Learned estimates of DFT results for possibly hypothetical materials (not calculations):

We ran ML-DFT (r2SCAN) on Li$_{6}$BaCa$_{3}$P$_{2}$N$_{8}$ (P$\bar{3}$m1, trigonal) and found that its mean linear thermal expansion at 300 K is 15.1 ppm/K.
We ran ML-r²SCANh on RbBaScWO$_{6}$ (F$\bar{4}$3m, cubic) (remark: without LO-TO splitting) and found that its top optical phonon is 849 cm-1.
We ran ML-DFT (r2SCAN) on HgTi$_{3}$S$_{6}$ (R$\bar{3}$, rhombohedral) and found that its shear modulus is 17.6 GPa.
We ran ML-DFT (r2SCAN) on K5U2O4F9 (C2/c) and found that its electronic permittivity is 2.34.